Approximate values: calculated results with some random noise added.

Using approximate HSE06 hybrid DFT, we find that the binding energy Eb (> 0 is attractive) for neutral defects for the V_Zr–F_O complex in zircon-type ZrSiO4 (remark: the host may rearrange around v_Zr(0)) is 5.6 eV.
Using approximate HSE06 hybrid DFT, we find that the binding energy Eb (> 0 is attractive) for neutral defects for the Si_Hf–Lu_Hf complex in m-hafnium oxide is about 0.72 eV.
Approximate HSE06 hybrid DFT binding energy Eb (> 0 is attractive) for neutral defects for the H_i–W_Hf complex in monoclinic hafnium oxide: 1.82 eV.
Property: binding energy Eb (> 0 is attractive) for neutral defects; system: Al on Ge's site next to F on O's site in rutile GeO2 (P42/mnm); approximate HSE06 hybrid DFT value: about 4.38 eV.
Approximate HSE06 hybrid DFT | the Ga_i–P_N complex in gallium nitride | binding energy Eb (> 0 is attractive) for neutral defects | about 1.10 eV
